Surrogate-model predictions

The complex formed by an interstitial vanadium atom and substitutional Zr on the Al site in theta-Al2O3 [C2/m] was studied in ML-hybrid DFT (HSE06), where its binding energy for p-type limit, EF = Ev (> 0 is attractive) equals -1.02 eV. Within estimated hybrid DFT (HSE06), the complex formed by substitutional Mg on the Zn site and substitutional C on the O site in ZnO is found to have a binding energy for C_{O}^{0} + Mg_{Zn}^{0} → (C_{O}-Mg_{Zn})^{0} (> 0 is attractive) of -0.35 eV. Within surrogate hybrid DFT (HSE06), the complex formed by substitutional Si on the O site and substitutional Al on the Cu site in cuprite Cu2O is found to have a binding energy for p-type limit, EF = Ev (> 0 is attractive) of 0.1 eV. Within surrogate hybrid DFT (HSE06), the complex formed by an interstitial Fe atom and substitutional Ca on the In site in cubic In2O3 is found to have a binding energy for Fermi level at the host's own trapped hole's level (> 0 is attractive) of 0.97 eV.